Property summary for DyFO (space group P4/nmm): ML-estimated unit-cell parameter a, 3.777 Å.
Property summary for Ba2LuTaO6: ML-estimated bandgap, 4.8 eV.
Property summary for In2Ni6P6: ML-estimated formation enthalpy per atom, -0.49 eV per atom.
Property summary for Ir0.95Ru0.05: ML-estimated elastic constant C44, 200 GPa.
Property summary for Sc0.7Y1.3MgGe2: ML-estimated thermal expansion coefficient, 13.8 10⁻⁶/K.
Property summary for Ti0.05CoC0.95O3: ML-estimated elastic stiffness constant C12, 125 GPa.
Property summary for Cs2Pd3Cl8: ML-estimated elastic constant C11, 23 gigapascals.
Property summary for NbAg3Se0.3S3.7: ML-estimated total thermal conductivity, 0.0066 W/(cm K).